LiC10NF14 (P-1), (121) surface by ML-r2SCAN -> surface energy 0.1 J/m2
titanium tin nitride (Ti2Sn2N) (R-3m), (0001) surface plane by an ML model of the study of adsorption in HSE06+D4 (starting from r2SCAN's structures) -> adsorption energy of H by HSE06+D4 0.0 eV
SmNi2B2C (I4/mmm), Ni and C on each other's sites, charge: 0 by ML-r2SCAN -> energy to exchange two nearby atoms 2.0 eV
MgAl2O4(100) covered by TeO2(101) by ML-r2SCAN+rVV10 with HSE06 band edges -> valence offset (film less substrate) 1.2 eV
amorphous Sc51Al49 oxide by ML-r2SCAN+rVV10 (remark: a learned potential made the glass) -> density 3.5 g/cm³
YScGePd3Rh7 (P4/mmm) by ML-r2SCAN -> estimated band gap 0.0 eV
HgH4FeO6 (P1) by ML-HSE06 -> estimated band gap 2.4 eV
TiRe on InAlP2(110) by ML-r2SCAN with HSE06 band edges (remark: this method failed a lab check) -> electron barrier 0.9 eV